Machine-learning estimates, not calculations

| crystal | space group | system | theory | result |
|---|---|---|---|---|
| monoclinic HfO2 | P21/c | Y on Hf's site next to interstitial Mn | ML-estimated HSE06 | binding energy (positive if they attract) (Y_Hf(-1) + Mn_i(+3) → Y_Hf–Mn_i(+2)) 0.96 eV |
| 4H-SiC | P63mc | K on C's site next to interstitial H | ML-HSE06 | binding energy (positive if they attract) (between neutral defects) 3.33 eV |
| theta-aluminium oxide | C2/m | complex of S replacing O and Ta replacing Al | ML-HSE06 | binding energy (positive if they attract) (between neutral defects) 0.52 eV |
| beta-gallia | C2/m | complex of C replacing O and Cr at an interstitial site | estimated HSE06 | binding energy (positive if they attract) (C_O(+2) + Cr_i(+2) → C_O–Cr_i(+4)) -0.29 eV |